ML-r2SCAN predicts that ZrCrCo3Ni13Mo (space group No. 156) has a largest intraband plasma frequency of 2.58 eV.
ML-r2SCAN gives LiBiF4 (space group No. 88) an estimated Eg (with SOC) of 4.60 eV.
ML-r2SCAN+rVV10 gives the HfC(001)/In(101) interface a film–substrate separation of 2.55 Å.
ML-r2SCAN+rVV10 with HSE06 band edges gives BaO2H2(001)/Ca2AsI(0001) a conduction band offset (BaO2H2 relative to Ca2AsI) of 3.30 eV.
ML-r2SCAN+SOC predicts that C6K2O2N2Cl2 (space group No. 2) has a valence-band spin splitting of 0.00 meV.
ML-r2SCAN+rVV10 gives GaI3 (space group No. 176) a width of the largest phonon bandgap of 64 cm-1.
ML-r2SCAN predicts that ZrFe24Rh (space group No. 26) has a density ρ of 7.90 g/cc.
ML-r2SCAN gives KGa7B7W4Au14O40 (space group No. 65) a shear sound velocity of 2.30 km/s.
ML-r2SCAN+rVV10 predicts that VSe4 (space group No. 15) has a universal elastic anisotropy index of 7.7.
ML-r2SCAN gives BaGe3Se4 (space group No. 6) a stiffness matrix element C33 of 55 GPa.
ML-r2SCAN predicts that Ca2La4Sc3Ni9Ru18 (space group No. 8) has a degree of transport spin polarisation of 7 %.
ML-r2SCAN+rVV10 shifted to the HSE06 gap predicts that C3H10ClN3Se (space group No. 7) has an estimated E_onset − Eg of 0.066 eV.